Surrogate-model predictions for materials that may not exist.

[ML-r2SCAN+U] SrMg2O4 [Fddd]: hole mass = 2.53 m_e
[ML-r²SCAN] Hf6Al2Ni7SbAs2 [Cm], (001) facet: work function = 4.10 eV
[ML-r2SCAN+rVV10] SrB2S(SH)6·2H2O [P-1], neutral missing hydrogen atom, H-rich conditions: formation energy = 1.44 eV
[ML-r²SCAN] amorphous Si40Fe50B4Hf6 (remark: a learned potential made the glass): density = 6.86 g/cm³
[ML-r2SCAN+rVV10] AgSc5S8 [F-43m], (100) facet, from the bulk band edges: ionization energy = 5.83 eV
[ML-r2SCAN+rVV10] R-3m Sb(0001) on P63/mmc Al5C3N(0001) (remark: this method failed a lab check): work of separation = 0.41 J/m²
[ML-r²SCAN] Gd6MgCd3O14 [Fd-3m], (311) surface: surface energy = 1.05 J/m²
[ML-HSE] Ba2SrAs4 [Fdd2], substitutional nitrogen impurity at the arsenic site (remark: further charges may be stable): transition level above valence band (0/-1) = 1.26 eV
[ML-r²SCAN] Sr7Ge6 [Pnma], (111) facet: work function = 2.45 eV
[ML-r2SCAN with hybrid band edges] amorphous Sc0.8Ta0.2O1.7/SiGe (remark: a learned potential made the glass; this method failed a lab check): electron barrier = 1.79 eV
[ML-r2SCAN with HSE06 band edges] Ga3BN4 [Pm], Mg on Ga's site (remark: further charges may be stable): transition level above valence band (0/-1) = 0.54 eV
[ML-r2SCAN+rVV10 with HSE06 band edges] Pnma GeS(100) on F-43m GaSb(110): valence offset (film less substrate) = -0.55 eV
[ML-r²SCAN] In3Sn3Te2Se [Cmm2]: shear modulus = 13.0 GPa
[ML-r²SCAN] amorphous Al2O3/crystalline LuVN2 interface (remark: a learned potential made the glass): unrelaxed work of separation = 1.80 J/m²
[ML-r2SCAN+rVV10 with HSE06 band edges] P-6m2 LiPd(0001) on I-42m Cu2HgSiTe4(001) (remark: this method failed a lab check): electron barrier = 0.23 eV
[ML-r²SCAN] LaNb3O9 [P2_1/m]: mean lattice thermal conductivity with one isotope of each element at 300 K by the Boltzmann equation in r2SCAN = 2.17 W/(m K)
[ML-r²SCAN] V2CrPt9 [P4/mmm], (110) facet: work function = 4.92 eV
[ML-r2SCAN+rVV10] WRe2I9 [P2_1/m]: formation energy = -0.10 eV per atom
[ML-r2SCAN+rVV10 with HSE06 band edges] R-3c NdAlO3(0001) on Pnma SrZnO2(001) (remark: 4f levels left out): valence offset (film less substrate) = -0.63 eV
[ML-r2SCAN with HSE06 band edges] MgGeN2 [Pna2_1], substitutional terbium impurity at the magnesium site, under the most favorable growth conditions for the defect (remark: further charges may be stable): formation energy with Fermi level in mid gap = 1.22 eV
[ML-r²SCAN] Ca2MgSi2O7 [P21/c], (20-1) surface: ionization energy = 5.92 eV
[an ML model of a dielectric-dependent hybrid+SOC] β-AlLu0.5Ga0.5O3/β-Al0.5In0.25Ga1.25O3 heterojunction on a (001) β-Al0.75Ga1.25O3 substrate (remark: this method failed a lab check): electron barrier from the first layer into the second = -1.11 eV
[ML-r2SCAN with HSE06 band edges] V2O5 [Cc], substitutional nitrogen impurity at the oxygen site, under the most favorable growth conditions for the defect (remark: further charges may be stable): formation energy with Fermi level in mid gap = 3.64 eV
[ML-r2SCAN+rVV10] amorphous Si0.595C0.405:H (26 at.% H, ρ = 2.124 g/cm³) (remark: a learned potential made the glass): formation energy = 0.14 eV/atom